Estimated by a model fitted to DFT

1. monoclinic TaAs2(10-1)/orthorhombic MoP2(021) interface: ML-estimated r2SCAN+rVV10 interface separation energy 1.42 J m⁻²
2. scheelite CaWO4(112)/triclinic Ca2V2O7(101) interface: ML-estimated r2SCAN+rVV10 interface separation energy 0.86 J m⁻²
3. tetragonal FeNi(101)/tetragonal Ba3In2O6(001) interface: ML-estimated r2SCAN+rVV10 (remark: this method failed a lab check: work of separation) interface separation energy 1.6 J m⁻²
4. cubic ScAs(100)/antiperovskite Ti3InN(100) interface: ML-estimated r2SCAN+rVV10 interface separation energy 2.06 J m⁻²